Calculated results with some random noise added

[approximate HSE06] quartz (silicon dioxide) (space group P3₂21), defect pair of a Cu interstitial defect and Mg substituting for Si (Cuᵢ–Mg_Si) (remark: Mg_Si–Cu_i can rearrange into a lower defect): binding energy (Mg_Si²⁻ + Cuᵢ⁺ → (Mg_Si-Cuᵢ)⁻, > 0 is attractive) = 2.62 eV
[approximate HSE06] monoclinic hafnium dioxide, defect pair of Ba substituting for Hf and Al substituting for Hf (Ba_Hf–Al_Hf): binding energy (EF at the CBM, > 0 is attractive) = 0.72 eV
[approximate HSE06] ordered Hf₀.₅Zr₀.₅O₂ (space group Pc), defect pair of an O vacancy defect and La substituting for Hf (Vac_O–La_Hf), ordered alloy phase: binding energy (La_Hf⁻ + Vac_O²⁻ → (La_Hf-Vac_O)³⁻, > 0 is attractive) = 0.09 eV
[approximate HSE06] silicon, defect pair of substitutional In and substitutional Ga (In_Si–Ga_Si): binding energy (Ga_Si⁻ + In_Si⁻ → (Ga_Si-In_Si)²⁻, > 0 is attractive) = -0.46 eV
[approximate HSE06] cadmium telluride, defect pair of a Cd vacancy defect and Ag substituting for Cd (Vac_Cd–Ag_Cd) (remark: Ag_Cd–v_Cd can rearrange into a lower defect): charge-state transition level (2−/−) referenced to the VBM = 1.43 eV
[approximate HSE06] beta-gallia (space group C2/m), defect pair of Zr substituting for Ga and Fe substituting for Ga (Zr_Ga–Fe_Ga): charge-state transition level (0/+) referenced to the VBM = 3.66 eV
[approximate HSE06] 2H-MoS2 (space group P63/mmc), P on S's site next to Se on S's site (remark: P_S–Se_S(-1) has its parts in two layers): binding energy (EF at midgap, > 0 is attractive) = 0.21 eV
[approximate HSE06] 4H-silicon carbide, defect pair of a C interstitial and antisite C on the Si sublattice (Cᵢ–C_Si): binding energy (EF at the CBM, > 0 is attractive) = 3.21 eV